formula; space group; method; plasma energy ħω_p [eV]
Pd2GeAs; Pmn21; ML-DFT (r2SCAN); 4.7